- MgAl2ZnSb2As2 [I-4m2]: ML-r2SCAN meta-GGA interband ε2 (0.5 eV) 11.3